A fitted model's guesses for known or invented materials.

RbNa5Sr3P4 [C2]
functional: ML-r2SCAN+rVV10
direction-averaged coefficient of linear thermal expansion (CLTE) at 300 K: 22.2 ppm/°C

Sr2La2O5 [R-3m], oxygen vacancy
functional: ML-DFT-HSE06
remark: further charges may be stable
ε(0/-) − E_v: 4.76 eV